ML-r2SCAN gives Li5Zr2F13 (space group C2/m) a K of 57 GPa. ML-r2SCAN predicts that Ag5Si (space group Cmmm) has a K of 106 GPa. ML-r2SCAN predicts that CaZrGeO5 (space group P-1) has a K of 100 GPa. ML-r2SCAN predicts that VSn5S8 (space group P6322) has a K of 38 GPa. ML-r2SCAN gives Ba5Ge3 (space group I4/mcm) a K of 25 GPa. ML-r2SCAN gives Ca2LaMg (space group I4/mmm) a K of 24 GPa. ML-r2SCAN predicts that Cr4Mo3 (space group C2/m) has a K of 165 GPa. ML-r2SCAN gives Y2AuIn (space group P4/mmm) a K of 75 GPa. ML-r2SCAN predicts that Ba2CaWO6 (space group P21/c) has a K of 123 GPa. ML-r2SCAN gives Sr2Ca4InSn3 (space group P-4m2) a K of 31 GPa. ML-r2SCAN gives FeCo2Ga3 (space group P-3m1) a K of 154 GPa. ML-r2SCAN gives CoInTeO6 (space group P-31c) a K of 181 GPa.